1. cubic KF(100)/rhombohedral CaCO<sub>3</sub>(10-11): ML-r²SCAN+rVV10 with HSE06 band edges valence-band edge of the film above that of the substrate -1.72 eV
2. rhombohedral MoS<sub>2</sub>(0001)/rhombohedral BaTiO<sub>3</sub>(11-20): ML-r²SCAN+rVV10 with HSE06 band edges valence-band edge of the film above that of the substrate 1.53 eV
3. Sn<sub>2</sub>Nb<sub>3</sub>(NF<sub>6</sub>)F<sub>18</sub> [No. 1]: ML-GW (G0W0@r²SCAN) predicted band gap 7.77 eV
4. CuAl/CdTe(110): ML-r²SCAN with HSE06 band edges (remark: this method failed a lab check) φ<sub>Bn</sub> 0.11 eV
5. Teflon (CF<sub>2</sub>) [No. 62]: ML-r²SCAN+rVV10 formation enthalpy -1.35 eV atom⁻¹
6. CrFeIrGe [No. 216]: ML-DFT (r2SCAN) plasma frequency 2.41 eV
7. ThCr<sub>5</sub>Re<sub>4</sub>B<sub>5</sub> [No. 156]: ML-DFT (r2SCAN) predicted band gap 0.00 eV
8. tetragonal BaHI(001) covered by cubic LaRh<sub>2</sub>(100): ML-r²SCAN+rVV10 (remark: this method failed a lab check) work of separation 0.79 J m⁻²
9. monolayer MoS2 on Sb(0001): ML-r²SCAN+rVV10 unrelaxed separation energy per unit area 0.26 J m⁻²
10. tetragonal Ti<sub>5</sub>Si<sub>4</sub>(001) covered by cubic GaN(110): ML-r²SCAN+rVV10 (remark: this method failed a lab check) work of separation 2.85 J m⁻²
11. As5S7 [C2/m], (001) surface: ML-r²SCAN+rVV10 γ<sub>surf</sub> 0.18 J m⁻²
12. amorphous Al71Si23Ti6 oxide: ML-DFT (r2SCAN) (remark: a learned potential made the glass) per-atom formation energy -3.07 eV atom⁻¹